Values estimated by a neural network for materials that may not exist (not calculations).

[ML-r²SCAN+rVV10] SnHAsO3 (Cc) (remark: without LO-TO splitting): highest zone-center phonon frequency = 2658 cm-1
[ML-DFT (r2SCAN)] NiCoAl4S8 (F-43m): estimated band gap = 0.36 eV
[ML-r²SCAN+rVV10 with HSE06 band edges] Co(0001)/BaSO4(001) (baryte type): electron barrier = 4.04 eV
[ML-hybrid DFT (HSE06)] calcium zinc oxide Ca5ZnO6 (No. 12), N_O center (remark: further charges may be stable): transition level above valence band (0/-1) = 2.18 eV
[ML-r²SCAN+rVV10 with HSE06 band edges] Pm-3m HoMg(111) on I-42d ZnGeAs2(110) (remark: this method failed a lab check; 4f levels left out): electron barrier = 0.52 eV
[ML-r²SCAN with HSE06's shift] a-Si–As–Se (35 at.% Si, 46 at.% As and 19 at.% Se) (remark: a learned potential made the glass; this method failed a lab check): estimated Tauc gap = 1.44 eV
[ML-hybrid DFT (HSE06)] As2Se2Te (No. 12): estimated band gap = 1.02 eV
[ML-r²SCAN+U] barium yttrium titanium oxide Ba2YTi2O7 (No. 139): shear modulus = 70 GPa
[ML-r²SCAN+rVV10] a-Nb0.62Ta0.29W0.09Ox (remark: a learned potential made the glass): Young's modulus = 64 GPa
[ML-DFT (r2SCAN)] Li4SiTcS6 (C2): mean electron effective mass = 4.2 m_e
[ML-r²SCAN+rVV10] P63mc BeO(11-20) on I-42d CuInS2(110) (remark: this method failed a lab check): work of separation = 0.42 J/m²
[ML-DFT (r2SCAN)] Sr2CaGa2PdO8 (P1): mean electron effective mass = 1.37 m_e
[ML-r²SCAN+rVV10] SrCl2 in bilayer form (remark: this method failed a lab check): work of separation = 0.266 J/m²
[ML-DFT (r2SCAN)] Zr (No. 194), dilute-limit Cr incorporation: heat of solution from its element = 0.77 eV
[ML-r²SCAN+rVV10] amorphous In75Nb25 oxide (remark: a learned potential made the glass): formation energy = -2.13 eV/atom
[ML-r²SCAN+rVV10] P6/mmm ScB2(0001) on P-3m1 SnSe2(0001) (remark: this method failed a lab check): work of separation = 3.44 J/m²